Rough figures, taken from calculations and perturbed at random

| crystal | space group | system | method | remark | result |
|---|---|---|---|---|---|
| monoclinic HfO₂ | - | W_{Hf}–Sc_{Hf} | approximate HSE06 | the host may rearrange around Sc_Hf(+1) | association energy (energy cost of separating the pair) for Fermi level at the host's own trapped hole's level -0.41 eV |
| ZB GaAs | - | v_{Ga}–O_{As} | approximate HSE06 | the host may rearrange around O_As(-1); v_Ga can rearrange into a lower defect | association energy (energy cost of separating the pair) for Fermi level at the conduction band minimum 1.3 eV |
| cubic In₂O₃ | - | F_{O}–F_{O} | approximate HSE06 | - | association energy (energy cost of separating the pair) for F_{O}• + F_{O}• -> (F_{O}–F_{O})•• 0.09 eV |
| m-ZrO₂ | - | Oᵢ–Hᵢ | approximate HSE06 | - | association energy (energy cost of separating the pair) for Hᵢ• + Oᵢ′′ -> (Hᵢ–Oᵢ)′ 0.75 eV |
| α-quartz SiO2 | P3221 | vacancy of O next to a vacancy of Si | approximate HSE06 | - | association energy (energy cost of separating the pair) for v_{O}× + v_{Si}′ -> (v_{O}–v_{Si})′ 5.87 eV |
| molybdenite (MoS₂) | P6₃/mmc | W_{Mo}–Cl_{S} | approximate HSE06 | - | association energy (energy cost of separating the pair) for neutral pair from neutral constituents -0.06 eV |
| wurtzite ZnO | P63mc | Ga on Zn's site next to a vacancy of Zn | approximate HSE06 | - | association energy (energy cost of separating the pair) for Ga_{Zn}• + v_{Zn}× -> (Ga_{Zn}–v_{Zn})• 0.63 eV |
| alpha-Al₂O₃ | - | Zr_{Al}–C_{O} | approximate HSE06 | - | association energy (energy cost of separating the pair) for C_{O}• + Zr_{Al}• -> (C_{O}–Zr_{Al})•• 0.05 eV |
| beta-Ga2O3 | C2/m | Hf on Ga's site next to a vacancy of O | approximate HSE06 | Hf_Ga–v_O(+3) has rearranged away from the named sites | association energy (energy cost of separating the pair) for Fermi level at the host's own trapped hole's level -0.79 eV |
| 2H-AlN | - | O_{N}–C_{N} | approximate HSE06 | - | association energy (energy cost of separating the pair) for neutral pair from neutral constituents 4.23 eV |
| β-Si₃N₄ | P6₃/m | Ge_{Si}–B_{Si} | approximate HSE06 | some electrons of B_Si–Ge_Si(-3) may be the host's own | association energy (energy cost of separating the pair) for Fermi level at the conduction band minimum -0.6 eV |
| 4H-SiC | - | Oᵢ–Be_{Si} | approximate HSE06 | Be_Si–O_i can rearrange into a lower defect | association energy (energy cost of separating the pair) for Be_{Si}′ + Oᵢ• -> (Be_{Si}–Oᵢ)× 2.62 eV |
| tetragonal ZrSiO₄ | I4₁/amd | v_{O}–P_{Si} | approximate HSE06 | - | association energy (energy cost of separating the pair) for P_{Si}• + v_{O}′ -> (P_{Si}–v_{O})× 1.49 eV |
| wurtzite GaN | P63mc | Ca on Ga's site next to interstitial F | approximate HSE06 | Ca_Ga–F_i(0) can rearrange into a lower defect; Ca_Ga–F_i can rearrange into a lower defect; F_i can rearrange into a lower defect | association energy (energy cost of separating the pair) for neutral pair from neutral constituents 1.74 eV |
| diamond cubic Si | Fd3̄m | Fᵢ–Sn_{Si} | approximate HSE06 | - | association energy (energy cost of separating the pair) for Sn_{Si}× + Fᵢ• -> (Sn_{Si}–Fᵢ)• -0.18 eV |
| tetragonal SrTiO3 | I4/mcm | F on O's site next to F on O's site | approximate HSE06 | sensitive to the host's soft mode; the perfect host can distort, which the reference lacks | association energy (energy cost of separating the pair) for Fermi level in the middle of the gap -0.16 eV |
| hexagonal La2O3 | P-3m1 | Si on La's site next to Y on La's site | approximate HSE06 | Si_La–Y_La(-1) has rearranged away from the named sites; the host may rearrange around Si_La–Y_La(-1) | association energy (energy cost of separating the pair) for Si_{La}′ + Y_{La}× -> (Si_{La}–Y_{La})′ 0.49 eV |
| zinc-blende CdTe | F4̄3m | Hᵢ–As_{Te} | approximate HSE06 | - | association energy (energy cost of separating the pair) for neutral pair from neutral constituents 2.46 eV |
| cubic magnesium oxide MgO | Fm3̄m | Li_{Mg}–Ga_{Mg} | approximate HSE06 | - | association energy (energy cost of separating the pair) for Fermi level at the conduction band minimum -0.55 eV |